Task: estimate the ML-r²SCAN+rVV10 result for a-HfO2-PbO (34 mol% PbO, balance HfO2) (remark: a learned potential made the glass).
Answer: energy of formation from the elements -3.06 eV atom⁻¹

Task: estimate the ML-r²SCAN+rVV10 result for ML BiOCl supported on Pb(110).
Answer: work per unit area to rigidly separate the interface 0.28 J/m2

Task: estimate the ML-r²SCAN+rVV10 with HSE06 band edges result for the interface between Cr(110) and SrO(001).
Answer: Φ_Bn 1.60 eV

Task: estimate the ML-r2SCAN meta-GGA result for LaCo2As2 [P4/nmm, #129].
Answer: plasma frequency ω_p 3.35 eV

Task: estimate the ML-r2SCAN meta-GGA result for the (051) surface of TcPt2 [Immm].
Answer: WF 5.26 eV

Task: estimate the ML-r²SCAN with HSE06 band edges result for the interface between TiIr3 and AlSb(001) (remark: this method failed a lab check).
Answer: Φ_Bn 1.08 eV

Task: estimate the ML-r2SCAN meta-GGA result for SrYHf5Zn2N5 [Pmm2, #25].
Answer: estimated energy gap 0.00 eV

Q: What does ML-r2SCAN meta-GGA give for the (001) Sn2CoB2 surface [Immm, #71]?
A: The WF is 4.29 eV.

Task: estimate the ML-r2SCAN meta-GGA result for the (0001) ReAu11Bi6Al12Te6 surface [P3, #143].
Answer: specific surface energy 0.27 J/m2

Task: estimate the ML-HSE06 hybrid DFT result for KHgSbTe3 [C2/c, #15].
Answer: estimated energy gap 1.22 eV

Q: What does ML-r2SCAN meta-GGA give for ZrNiCuGa [F-43m, #216]?
A: The enthalpy of formation is -0.44 eV atom⁻¹.

Task: estimate the ML-r²SCAN+rVV10 result for the (001) ordered Cd0.2Zn0.8Se surface [P1, #1].
Answer: ionization potential 5.93 eV